Surrogate-model predictions

monoclinic HfO2 (P21/c), interstitial F next to interstitial N
functional: ML-predicted HSE06 hybrid DFT
binding energy (positive if they attract) (F_i(0) + N_i(+2) → F_i–N_i(+2)): 1.42 eV

4H-SiC (P63mc), Sb on C's site next to interstitial C
functional: ML-HSE06 hybrid DFT
binding energy (positive if they attract) (Sb_C(+1) + C_i(0) → Sb_C–C_i(+1)): 0.39 eV

wurtzite AlN (P63mc), Ga on Al's site next to interstitial Be
functional: ML-estimated HSE06 hybrid DFT
binding energy (positive if they attract) (Ga_Al(0) + Be_i(+2) → Ga_Al–Be_i(+2)): 0.14 eV

Ge, substitutional B paired with a vanadium interstitial defect
functional: estimated HSE06 hybrid DFT
binding energy (positive if they attract) (B_Ge(-1) + vanadium_i(+1) → B_Ge–vanadium_i(0)): 0.45 eV

diamond cubic Si (Fd-3m), Pd on Si's site next to Se on Si's site
functional: ML-predicted HSE06 hybrid DFT
binding energy (positive if they attract) (Pd_Si(0) + Se_Si(+1) → Pd_Si–Se_Si(+1)): 1.34 eV

GaAs, Ga-site Ti paired with a Be interstitial defect (Ti_Ga–Be_i)
functional: estimated HSE06 hybrid DFT
remark: shallow levels aren't counted
transition level above valence band (+2/0): 0.94 eV

ZrHfO4 (Pc), Hf-site C paired with Zr-site Ca (C_Hf–Ca_Zr), an ordered alloy
functional: ML-HSE06 hybrid DFT
remark: shallow levels aren't counted
transition level above valence band (-2/-4): 4.69 eV

sinoite (Si2N2O), Si-site C paired with O-site S (C_Si–S_O)
functional: surrogate HSE06 hybrid DFT
binding energy (positive if they attract) (C_Si(+1) + S_O(+1) → C_Si–S_O(+2)): 1.95 eV

bixbyite In2O3, In-site Hf paired with a Mn interstitial defect (Hf_In–Mn_i)
functional: estimated HSE06 hybrid DFT
binding energy (positive if they attract) (Fermi level at the host's own trapped hole's level): -1.7 eV

alpha-Al2O3 (R-3c), Al-site Fe paired with O-site N (Fe_Al–N_O)
functional: ML-estimated HSE06 hybrid DFT
remark: shallow levels aren't counted
transition level above valence band (-1/-2): 5.24 eV

2H-WSe2, W-site Hf paired with W-site Sc (Hf_W–Sc_W)
functional: estimated HSE06 hybrid DFT
binding energy (positive if they attract) (Hf_W(-1) + Sc_W(0) → Hf_W–Sc_W(-1)): 0.74 eV

ZnO, Zn-site La paired with Zn-site Ta (La_Zn–Ta_Zn)
functional: ML-estimated HSE06 hybrid DFT
binding energy (positive if they attract) (Fermi level at the valence band's top): -1.16 eV